Machine-learning estimates, not calculations

corundum (aluminum oxide), Mn_Al-B_Al complex by surrogate hybrid DFT (HSE06) (remark: shallow levels aren't counted) -> (2-/-) thermodynamic transition level above the valence band edge 7.21 eV
3C-silicon carbide, v_Si-Cl_C complex by ML-estimated hybrid DFT (HSE06) (remark: shallow levels aren't counted) -> acceptor ionization energy (-/0) 2.23 eV
bixbyite In2O3 (Ia-3), Fe on In's site next to interstitial H by estimated hybrid DFT (HSE06) (remark: shallow levels aren't counted) -> (+/2+) thermodynamic transition level above the valence band edge 0.2 eV
beta-silicon nitride, O_i-Y_Si complex by ML-estimated hybrid DFT (HSE06) (remark: shallow levels aren't counted) -> (2-/-) thermodynamic transition level above the valence band edge 3.33 eV
HZO (Pc), O_Hf-Ge_Zr complex, compositionally ordered alloy by surrogate hybrid DFT (HSE06) (remark: shallow levels aren't counted) -> (7-/6-) thermodynamic transition level above the valence band edge 5.57 eV
β-gallium(III) oxide, v_O-B_Ga complex by ML-hybrid DFT (HSE06) (remark: shallow levels aren't counted) -> (0/2+) thermodynamic transition level above the valence band edge 3.29 eV
monoclinic HfO2 (P21/c), interstitial Cu next to interstitial Mn by ML-predicted hybrid DFT (HSE06) (remark: shallow levels aren't counted) -> (2+/3+) thermodynamic transition level above the valence band edge 2.44 eV
quartz-type germania, C_Ge-Al_Ge complex by ML-predicted hybrid DFT (HSE06) (remark: shallow levels aren't counted) -> acceptor ionization energy (-/0) 2 eV
gallium(III) nitride, Y_Ga-K_Ga complex by ML-predicted hybrid DFT (HSE06) (remark: shallow levels aren't counted) -> (+/2+) thermodynamic transition level above the valence band edge 0 eV
monoclinic zirconium dioxide (P21/c), O_i-Ni_i complex by ML-estimated hybrid DFT (HSE06) (remark: shallow levels aren't counted) -> acceptor ionization energy (-/0) 2.76 eV